Note: every value here is a machine-learned estimate of the named method's result; none was calculated or measured. Some random noise has been added.

With the ML-estimated r2SCAN+rVV10 functional, the relaxed separation work (lower of the values for leaving the impurity on the film or on the substrate) for a layer of Ru(0001) on a substrate of Zr-ended ZrB2(0001) (aluminium diboride structure) with 1.0e15 C atoms per square centimetre sandwiched between them (remark: this method has passed no lab check, and failed one on pairs that react) works out to about 6.1 J/m2.
Property: film-substrate work of separation (including relaxation, with the impurity remaining on the surface where it is more stable); system: Rh(111) in contact with SrHfO3(001) (orthorhombic perovskite structure) across an interface containing Mn at an areal density of 10.6 nm^-2 (remark: this method failed a lab check: a work of adhesion's change between two substrates); ML-estimated r2SCAN+rVV10 value: 2.4 J/m².
Q: What is the ML-estimated r2SCAN+rVV10 work of separation after relaxation for the interface between RuAl(110) and Mo2C(111) (ζ-Fe2N structure) containing O at a coverage of 3/4 ML (remark: this method has passed no lab check, and failed one on pairs that react)? A: about 2.3 J/m2.
The relaxed work of separation (cost per unit area of detaching the film, with the impurity on the more favourable face) that ML-estimated r2SCAN+rVV10 assigns to a layer of Zn(0001) on a substrate of rhombohedral trifluoride-type AlF3(11-20) with 1.4e15 S atoms per square centimetre sandwiched between them (remark: this method failed a lab check: a work of adhesion's change between two substrates) is about 0.5 J/m2.
If you need the relaxed work of separation (impurity left on the energetically preferred surface) for the interface between Ir(001) and IrO2(110) (rutile structure) containing 5.0 atoms of S per square nanometre (remark: this method has passed no lab check, and failed one on pairs that react), ML-estimated r2SCAN+rVV10 gives 1.1 J/m2.
ML-estimated r2SCAN | Al-ended Ti2AlC(0001) (211 MAX structure) covered first with 8.6 Zr atoms per square nanometre and then with Sr(111) (remark: not checked against measurements) | relaxed separation work (lower of the values for leaving the impurity on the film or on the substrate) | 1.33 J/m2
The ML-estimated r2SCAN relaxed work of separation (cost per unit area of detaching the film, with the impurity on the more favourable face) for Ta(110) on tetragonal zirconia-type HfO2(001) with C at a dose of 5.2e14 cm^-2 between them (remark: not checked against measurements) is 1.7 J/m².
The relaxed separation energy per unit area that ML-estimated r2SCAN+rVV10 assigns to the Ir(111)/delafossite-type PtCoO2(01-12) stack with 1.0e15 Ti atoms per square centimetre between the layers (remark: this method has passed no lab check, and failed one on pairs that react) is 4.49 J/m2.
